Output of a DFT surrogate (not simulated directly):

We ran ML-r²SCAN+rVV10 on Ba3TiS5(001) with a La2BiO2(101) overlayer (remark: this method failed a lab check) and found that its ideal work of separation is 0.9 J m⁻².
We ran ML-r²SCAN+rVV10 on In(101) with a Fe3O4(111) overlayer (remark: this method failed a lab check) and found that its ideal work of separation is 1.4 J m⁻².
We ran ML-r²SCAN+rVV10 on GaAs(111)B with a HfGe2(010) overlayer (remark: this method failed a lab check) and found that its ideal work of separation is 2.1 J m⁻².
When P-3m1 Sc2C(01-11) on Pm-3m KMgF3(100) is calculated with ML-r²SCAN+rVV10 (remark: this method failed a lab check), the ideal work of separation is 0.9 J m⁻².
When SiB3(010) with a KLaS2(10-14) overlayer is calculated with ML-r²SCAN+rVV10 (remark: this method failed a lab check), the ideal work of separation is 1.0 J m⁻².
We ran ML-r²SCAN+rVV10 on TiAlN2(001) [rock salt (100)] with an Os(10-10) overlayer (remark: this method failed a lab check) and found that its ideal work of separation is 4.2 J m⁻².
When 4H SiC(11-20) with a ZrSiS(001) overlayer is calculated with ML-r²SCAN+rVV10 (remark: this method failed a lab check), the ideal work of separation is 0.9 J m⁻².
We ran ML-r²SCAN+rVV10 on I41md NbAs(103) on Fm-3m TiN(100) (remark: this method failed a lab check) and found that its ideal work of separation is 1.3 J m⁻².
When BaAl2Te4(100) with a Na(111) overlayer is calculated with ML-r²SCAN+rVV10 (remark: this method failed a lab check), the ideal work of separation is 0.4 J m⁻².
We ran ML-r²SCAN+rVV10 on K2HgO2(001) with a PbZrO3(001) overlayer (remark: this method failed a lab check) and found that its ideal work of separation is 1.4 J m⁻².
When P6322 Ni3N(0001) on Pm-3m TaIr3(111) is calculated with ML-r²SCAN+rVV10 (remark: this method failed a lab check), the ideal work of separation is 5.4 J m⁻².
We ran ML-r²SCAN+rVV10 on BaZrN2(001) with a TiAl(110) overlayer (remark: this method failed a lab check) and found that its ideal work of separation is 1.3 J m⁻².
When CaO(100) with a KPrTe2(10-14) overlayer is calculated with ML-r²SCAN+rVV10 (remark: this method failed a lab check), the ideal work of separation is 0.6 J m⁻².
We ran ML-r²SCAN+rVV10 on I4/mcm Nb5Si3(100) on I-42d CuAlTe2(110) (remark: this method failed a lab check) and found that its ideal work of separation is 2.1 J m⁻².
We ran ML-r²SCAN+rVV10 on SrMg2Bi2(0001) with a BiOCl(001) overlayer (remark: this method failed a lab check) and found that its ideal work of separation is 0.3 J m⁻².
We ran ML-r²SCAN+rVV10 on Cu2CdSnS4(001) with a BaF2(111) overlayer (remark: this method failed a lab check) and found that its ideal work of separation is 0.4 J m⁻².
When NiB(010) with a Cu2O(111) overlayer, coincidence cell 2 is calculated with ML-r²SCAN+rVV10 (remark: this method failed a lab check), the ideal work of separation is 2.1 J m⁻².
When Y2O2Se(01-11) (P-3m1) with a Hf2Te(001) overlayer is calculated with ML-r²SCAN+rVV10 (remark: this method failed a lab check), the ideal work of separation is 0.8 J m⁻².
We ran ML-r²SCAN+rVV10 on AlSb(100) with a BaMoO3(110) overlayer, coincidence cell 2 (remark: this method failed a lab check) and found that its ideal work of separation is 1.4 J m⁻².
When P63/mmc MnTe(11-20) on Fd-3m CoCr2O4(111) is calculated with ML-r²SCAN+rVV10 (remark: this method failed a lab check), the ideal work of separation is 1.2 J m⁻².
We ran ML-r²SCAN+rVV10 on LuNiSb(110) with a ZnGeP2(110) overlayer (remark: this method failed a lab check) and found that its ideal work of separation is 1.6 J m⁻².
When RuB2(001) with a SiO2(100) (I-42d) overlayer is calculated with ML-r²SCAN+rVV10 (remark: this method failed a lab check), the ideal work of separation is 2.3 J m⁻².
We ran ML-r²SCAN+rVV10 on Pt2B(0001) with a Ba2OTe(001) overlayer (remark: this method failed a lab check) and found that its ideal work of separation is 1.4 J m⁻².
When Fddd SrN6(113) on P-43m Cu3NbSe4(100) is calculated with ML-r²SCAN+rVV10 (remark: this method failed a lab check), the ideal work of separation is 0.6 J m⁻².